Predictions of a model fitted to DFT for materials that may not exist (not calculations):

According to ML-r²SCAN, a ScIn3/InGaAs2 (001) Schottky contact has a γ_int of 0.21 J/m^2.
At the ML-r²SCAN level, a TiRh3/Si (100) Schottky contact, with segregated Ir shows a γ_int of -0.94 J/m^2.
According to ML-r²SCAN, a Lu5Si3/Si (111) Schottky contact, with segregated Y has a γ_int of 0.29 J/m^2.
According to ML-r²SCAN, a VRh/Si (110) Schottky contact, with segregated Ge has a γ_int of -0.39 J/m^2.
According to ML-r²SCAN, NbB2 on ZnS(110) has a γ_int of 0.99 J/m^2.
At the ML-r²SCAN level, a Co2Si/Si (100) Schottky contact, with segregated Se shows a γ_int of 0.72 J/m^2.
According to ML-r²SCAN, V on H-terminated diamond(111) has a γ_int of 1.63 J/m^2.
At the ML-r²SCAN level, a RuO2/AlSb (001) Schottky contact shows a γ_int of -4.74 J/m^2.
According to ML-r²SCAN, Hf5Si3 on Si(111), with segregated C has a γ_int of 0.92 J/m^2.
According to ML-r²SCAN, ZrTe3 on ZnTe(001) has a γ_int of 0.50 J/m^2.
According to ML-r²SCAN, a ZrIr3/SiGe (110) Schottky contact has a γ_int of 0.02 J/m^2.
According to ML-r²SCAN, an Au2Bi/ZnTe (001) Schottky contact has a γ_int of 0.42 J/m^2.
At the ML-r²SCAN level, a Zn/InAlAs2 (001) Schottky contact shows a γ_int of 0.52 J/m^2.
At the ML-r²SCAN level, WSi2 on CdTe(001) shows a γ_int of 2.06 J/m^2.
According to ML-r²SCAN, an YZn12/ZnS (110) Schottky contact has a γ_int of 0.62 J/m^2.
At the ML-r²SCAN level, GdB6 on Ge(111) shows a γ_int of 0.94 J/m^2.